ML-r²SCAN+rVV10 gives SnAs4S8 in F-43m (remark: without LO-TO splitting) a top zone-centre optical mode of 362 cm^-1.
ML-DFT-r2SCAN predicts that Mg3Ir on amorphous ZrO2 (remark: a learned potential made the glass) has an unrelaxed W<sub>sep</sub> of 2.1 J/m².
ML-r²SCAN+rVV10 gives the (1-10) surface of NaSr2Li2SbP2 in P-1 (from the bulk band edges) an ionisation energy of 3.0 eV.
ML-DFT-HSE06 gives TcBr<sub>3</sub> (technetium tribromide) in Pmmn, #59 a predicted band gap E<sub>g</sub> of 1.3 eV.
ML-r²SCAN+rVV10 gives Li<sub>2</sub>O<sub>6</sub>RbSc<sub>3</sub> in R3m, #160 an electron effective mass m* of 1.2 m_0.
ML-DFT-r2SCAN gives an AsNSr<sub>3</sub>(101) slab in Pnma, #62 an ionisation energy of 2.2 eV.
ML-DFT-r2SCAN gives Cd<sub>2</sub>O<sub>4</sub>S in P2/c, #13 a r2SCAN electronic dielectric constant of 3.6.
ML-DFT-r2SCAN gives Ba10Bi4O3 in R-3m (remark: without LO-TO splitting) a top zone-centre optical mode of 282 cm^-1.
ML-DFT-r2SCAN gives the (001) surface of RbLiF2 in C2/c (from the bulk band edges) an ionisation energy of 7.2 eV.
ML-DFT-r2SCAN predicts that As<sub>4</sub>Cd<sub>2</sub>Si in Pnma, #62 has a bulk modulus K of 53 GPa.
ML-r²SCAN+rVV10 with HSE06 band edges predicts that monolayer SnS on Pd(100) (remark: this method failed a lab check) has an n-type SBH of 0.8 eV.
ML-DFT-r2SCAN gives Fe<sub>4</sub>RuSi in Cmmm, #65 a G-modulus of 93 GPa.